Task: estimate the ML-r2SCAN result for ZnReN3 (R3c).
Answer: second-order elastic constant C33 202 GPa